Estimates only: a machine-learned model predicted what each named method would give, and no value below is a calculation or measurement. Some random noise has been added.

Turning to Na(110)/Sn-ended Zr2SnC(0001) (211 MAX structure) with O at a coverage of 0.69 ML between film and substrate (remark: not checked against measurements), the estimated r2SCAN work of separation amounts to about 0.8 J/m².
Estimated r2SCAN predicts the relaxed work of adhesion for the In(101)/Ti-ended Ti5Si3(0001) (Mn5Si3 structure) stack with 8.4 atoms/nm² of B between the layers (remark: not checked against measurements) to be about 1.42 J/m2.
Checked the estimated r2SCAN+rVV10 interfacial work of separation (both surfaces relaxed, impurity retained by the one that binds it more strongly) for the In(101)/Ni2Si(210) (Co2Si structure) interface after the addition of 4.0 B atoms per square nanometre (remark: this method has passed no lab check, and failed one on pairs that react) and got 1.62 J/m2.
Within the estimated r2SCAN approximation, the relaxed separation work for TiN(001) on TiSi2(111) (C49 structure) with 2/3 ML of H trapped beneath the film (remark: not checked against measurements) takes the value 0.20 J/m2.
According to estimated r2SCAN, the relaxed interfacial work of separation for AgMg(110) on bixbyite-type In2O3(110) with 9.0 atoms of B per square nanometre trapped beneath the film (remark: not checked against measurements) equals 1.2 J/m².
The estimated r2SCAN value of the impurity-modified work of separation for the Zr(0001)/Ti-ended TiB2(0001) (aluminium diboride structure) boundary decorated with H impurities at 1.4e15 cm⁻² (remark: not checked against measurements) is about 2.5 J/m2.
The table lists the estimated r2SCAN relaxed work of separation (impurity left on the energetically preferred surface) for Pt3Sn(111) bonded to O-ended PdCoO2(0001) (delafossite structure) with 5.6 atoms/nm² of Mn in between (remark: not checked against measurements) as about 1.35 J/m².
The entry for the Mo(110)-on-N-ended Ta2N(11-21) (ε-Fe2N structure) interface carrying 6.9 Cl atoms per square nanometre (remark: not checked against measurements) records the estimated r2SCAN interfacial work of separation (both surfaces relaxed, impurity retained by the one that binds it more strongly) as 0.1 J/m².
Within estimated r2SCAN, the relaxed film-substrate work of separation for the Nb(110)/rock salt-type LiF(110) boundary decorated with 1.2e15 Cl atoms per square centimetre (remark: not checked against measurements) comes to about 0.1 J/m2.
This section concerns an overlayer of Zn(0001) on Ti-ended Mn5Si3-type Ti5Si3(10-11) with a sheet density of 9.8e14 O atoms per cm² at the buried interface (remark: not checked against measurements), whose work of separation after relaxation in estimated r2SCAN is 0.4 J/m².
System: a film of Ag(001) on Si-ended V3Si(111) (A15 structure) with 5.3 C atoms per square nanometre at the interface (remark: not checked against measurements); functional: estimated r2SCAN; relaxed separation work (lower of the values for leaving the impurity on the film or on the substrate): 1.5 J/m².
The work of separation (relaxed, with the impurity staying on whichever surface gives the lower energy) that estimated r2SCAN assigns to an interface holding 6.0e14 atoms/cm² of Cl between Os(0001) and B-type pentoxide-type Nb2O5(111) (remark: not checked against measurements) is 0.08 J/m2.
Turning to Ag(001) on MgF2(110) (rutile structure) with H at a dose of 1.0e15 cm^-2 where the two meet (remark: not checked against measurements), the estimated r2SCAN relaxed film-substrate work of separation amounts to 0.1 J/m².
The estimated r2SCAN+rVV10 number for the separation energy per unit area (after relaxation, impurity kept on the side that minimizes the energy) of the Cd(0001)/scheelite-type BaWO4(001) boundary decorated with a sheet density of 2.4e14 O atoms per cm² (remark: this method failed a lab check: a work of adhesion's change between two substrates) is 0.48 J/m².
Estimated r2SCAN predicts the interfacial work of separation for an interface holding 1.2e15 atoms/cm² of O between Cu(111) and CrB-type VB(101) (remark: not checked against measurements) to be 0.70 J/m².
In this work, the relaxed separation work (lower of the values for leaving the impurity on the film or on the substrate) for the NiAl(110)/aluminium diboride-type YB2(10-11) interface after the addition of an amount of H equivalent to 2/3 ML (remark: not checked against measurements) at the estimated r2SCAN level is about 0.9 J/m2.
With exchange and correlation described by estimated r2SCAN, the interfacial work of separation (both surfaces relaxed, impurity retained by the one that binds it more strongly) for the In(101)-on-BaF2(111) (fluorite structure) interface carrying 1.1e15 Ti atoms per square centimetre (remark: not checked against measurements) is 1.2 J/m2.
